Q: What does ML-r2SCAN give for AsSc2 in P-3m1?
A: The resistivity ρ at 300 K is 60 micro-ohm cm.

Task: estimate the ML-r2SCAN result for CPt2W2Y in I4/mmm.
Answer: resistivity ρ at 300 K 51 micro-ohm cm

Q: What does ML-PBEsol + spin-orbit coupling give for AgCaCuMg7P in Pmmn?
A: The resistivity ρ at 300 K is 17.1 micro-ohm cm.

Task: estimate the ML-PBEsol + spin-orbit coupling result for RuTe2Zr6 in P-62m.
Answer: resistivity ρ at 300 K 65 micro-ohm cm

Q: What does ML-r2SCAN give for In2Sn2Te3 in R-3m?
A: The resistivity ρ at 300 K is 88 micro-ohm cm.

Q: What does ML-r2SCAN give for CrNb3W7Zr in R3m?
A: The resistivity ρ at 300 K is 16.6 micro-ohm cm.

Q: What does ML-r2SCAN give for Ga2Mg3Pt3Si10 in Imm2?
A: The resistivity ρ at 300 K is 52 micro-ohm cm.

Task: estimate the ML-r2SCAN result for Au3Ni in Pmmn.
Answer: resistivity ρ at 300 K 8.7 micro-ohm cm

Task: estimate the ML-PBEsol result for Fe3Ge2 in R-3m.
Answer: resistivity ρ at 300 K 69 micro-ohm cm

Task: estimate the ML-r2SCAN result for N4ZnZr3 in Pm-3m.
Answer: resistivity ρ at 300 K 26.5 micro-ohm cm

Task: estimate the ML-r2SCAN result for Cu2InLa3 in P4/mmm.
Answer: resistivity ρ at 300 K 60 micro-ohm cm

Task: estimate the ML-r2SCAN result for SiGe2Ru4 in I422.
Answer: resistivity ρ at 300 K 68 micro-ohm cm

Task: estimate the ML-r2SCAN result for SrC6H in P-6m2.
Answer: resistivity ρ at 300 K 9.1 micro-ohm cm

Task: estimate the ML-r2SCAN result for Fe4Pt in P4/mmm.
Answer: resistivity ρ at 300 K 6.4 micro-ohm cm

Q: What does ML-PBEsol + spin-orbit coupling give for ullmannite-type NiSbSe?
A: The resistivity ρ at 300 K is 31.2 micro-ohm cm.

Task: estimate the ML-r2SCAN result for O2PbZr4 in P63/mmc.
Answer: resistivity ρ at 300 K 61 micro-ohm cm

Task: estimate the ML-PBEsol result for Ni5Rh2Si2 in P4mm.
Answer: resistivity ρ at 300 K 17.6 micro-ohm cm

Task: estimate the ML-r2SCAN result for RhSmSn in Pnma.
Answer: resistivity ρ at 300 K 63 micro-ohm cm

Q: What does ML-r2SCAN give for Ge2Pb2PrSr2 in Immm?
A: The resistivity ρ at 300 K is 82 micro-ohm cm.

Task: estimate the ML-PBEsol result for CuLa2Ni in P21/m.
Answer: resistivity ρ at 300 K 56 micro-ohm cm

Q: What does ML-PBEsol + spin-orbit coupling give for Al3Pd2Y2 in C2/m?
A: The resistivity ρ at 300 K is 29.5 micro-ohm cm.

Task: estimate the ML-r2SCAN result for Pt2VGe in Pmma.
Answer: resistivity ρ at 300 K 47 micro-ohm cm

Q: What does ML-r2SCAN give for Ag17AlPt9 in R3m?
A: The resistivity ρ at 300 K is 6.9 micro-ohm cm.

Task: estimate the ML-r2SCAN result for Ba2RhSn in R3m.
Answer: resistivity ρ at 300 K 77 micro-ohm cm